Machine-learning estimates, not calculations

Within ML-estimated r²SCAN+rVV10, orthorhombic YGe(111)/tetragonal FePd(101) is found to have a work of separation W_sep of 2.67 J/m^2.